These calculated values have been blurred a little, so none is exact

{"formula": "β-Ga2O3", "case": "C_O-In_Ga complex", "xc": "approximate HSE06", "fixed-charge binding energy for C_O(+3) + In_Ga(0) → C_O–In_Ga(+3) [eV]": -0.1}
{"formula": "cubic CdTe", "case": "Ag substituting for Cd immediately neighbouring substitutional As on the Te site", "xc": "approximate HSE06", "complex binding energy with E_F at the conduction band's bottom [eV]": -0.53}
{"formula": "TiO2", "sg": "P42/mnm", "case": "Ag migration by the interstitial mechanism, rutile, charge +2, unpaired electrons: 1", "xc": "approximate r2SCAN", "remark": "The test that the top is a first-order saddle didn't settle", "kinetic barrier to long-range diffusion (along [0 0 1]) [eV]": 0.76}
{"formula": "α-quartz SiO2", "case": "Ga at a Si site next to N on the O site", "xc": "approximate HSE06", "remark": "the host may rearrange around Ga_Si–N_O(+3); Ga_Si–N_O(+3) may not be converged", "charge-conserving binding energy for Ga_Si(+1) + N_O(+1) + h⁺ → Ga_Si–N_O(+3) [eV]": 4.38}
{"formula": "w-AlN", "case": "one Zn atom in place of a host Al atom directly beside substitutional Be on the Al site", "xc": "approximate HSE06", "binding energy (positive if they attract) (Be_Al(0) + Zn_Al(+1) → Be_Al–Zn_Al(+1)) [eV]": 0.25}
{"formula": "hexagonal La2O3", "case": "Hf occupying one La site and the H_i defect on neighbouring sites", "xc": "approximate HSE06", "transition level for +2/0 relative to the VBM [eV]": 3.43}
{"formula": "Cu2O", "sg": "Pn-3m", "case": "V_Cu-V_Cu complex", "xc": "approximate HSE06", "binding energy (positive if they attract) (v_Cu(-1) + v_Cu(-1) → v_Cu–v_Cu(-2)) [eV]": -0.65}
{"formula": "monoclinic ZrO2", "case": "Cl substituting for O immediately neighbouring one Ca atom in place of a host Zr atom", "xc": "approximate HSE06", "binding energy (positive if they attract) (Ca_Zr(-2) + Cl_O(+1) → Ca_Zr–Cl_O(-1)) [eV]": 0.4}
{"formula": "monoclinic HfO2", "case": "In_Hf-Sc_Hf pair", "xc": "approximate HSE06", "binding energy (positive if they attract) (In_Hf(0) + Sc_Hf(0) → In_Hf–Sc_Hf(0)) [eV]": -0.02}
{"formula": "corundum (Al2O3)", "case": "nearest-neighbor pair of Ge substituting for Al and Cl replacing an O atom", "xc": "approximate HSE06", "charge-conserving binding energy for Cl_O(+1) + Ge_Al(+1) → Cl_O–Ge_Al(+2) [eV]": -0.43}
{"formula": "wurtzite GaN", "sg": "P63mc", "case": "Mn_Ga substitution beside a C atom occupying a Ga site", "xc": "approximate HSE06", "transition level above valence band (+1/0) [eV]": 1.51}
{"formula": "Si", "sg": "Fd-3m", "case": "interstitial titanium diffusion, diamond-cubic, charge +1, unpaired electrons: 3", "xc": "approximate HSE06", "kinetic barrier to long-range diffusion (in all three dimensions) [eV]": 1.95}
{"formula": "4H-SiC", "case": "nearest-neighbour pair of an extra C atom between lattice sites and substitutional Ga on the Si site", "xc": "approximate HSE06", "remark": "at or just beyond a band edge in HSE06", "position of the +3/+1 level above the VBM [eV]": 0.2}
{"formula": "bulk 2H-WS2", "case": "interstitial Ge atoms with charge +2", "xc": "approximate r2SCAN", "remark": "r2SCAN's barrier changed by -0.18 eV from the smaller supercell to the larger, so it may not be converged in the cell's size", "migration energy (within the (0 0 1) plane) [eV]": 1.85}
{"formula": "cubic Sc2O3", "sg": "Ia-3", "case": "Al on Sc's site next to N on O's site", "xc": "approximate HSE06", "remark": "the host may rearrange around Al_Sc–N_O(+3)", "thermodynamic charge transition level (+4/+3) from the valence band [eV]": 1.6}
{"formula": "diamond", "case": "O_C-P_C pair", "xc": "approximate HSE06", "+2/+1 thermodynamic level (from VBM) [eV]": 0.69}
{"formula": "ZrSiO4", "sg": "I41/amd", "case": "Al_Si-Al_Si pair", "xc": "approximate HSE06", "remark": "the host may rearrange around Al_Si–Al_Si(+1)", "pair binding energy at total charge +1 [eV]": 0.98}
{"formula": "BAs", "case": "Al_B-V_B pair carrying total charge -3, zinc-blende", "xc": "approximate r2SCAN", "remark": "The r2SCAN search in 216 sites also met a path whose top is at only about 3.4 eV", "long-range migration barrier (in all three dimensions) [eV]": 4.05}
{"formula": "In2O3", "case": "Mg_In with a neighbouring V_In in the -4 charge state, bixbyite", "xc": "approximate HSE06", "remark": "The guest and the vacancy have formal charges of one sign, so they may repel, and be kept together only by the definition", "hopping barrier for long-range diffusion (in all three dimensions) [eV]": 2.59}
{"formula": "Hf0.5Zr0.5O2 in hafnia's polar orthorhombic form, with Hf and Zr in alternate (001) planes", "case": "H_i interstitial beside substitutional Y on the Hf sublattice", "xc": "approximate HSE06", "charge transition level (+1/0) below the conduction band minimum [eV]": 5.14}
{"formula": "cubic Y2O3", "sg": "Ia-3", "case": "Ge_Y substitutional defect in the first coordination shell of a single F atom replacing O", "xc": "approximate HSE06", "energy released by the reaction F_O(-1) + Ge_Y(-1) → F_O–Ge_Y(-2) [eV]": 1.1}
{"formula": "wurtzite ZnO", "sg": "P63mc", "case": "indium substituting for zinc beside fluorine on the oxygen site", "xc": "approximate HSE06", "binding energy of the pair in charge state +2 [eV]": -1.07}
{"formula": "InGaZnO4", "sg": "P2/m", "case": "1NN complex of N occupying one O site with Al substituting for Ga, an ordered alloy", "xc": "approximate HSE06", "thermodynamic 0/-1 level above the valence band [eV]": 2.11}
{"formula": "ZB InP", "case": "substitutional Cd on the In site adjacent to substitutional Zn on the In site", "xc": "approximate HSE06", "binding energy with the Fermi level at mid-gap [eV]": -0.28}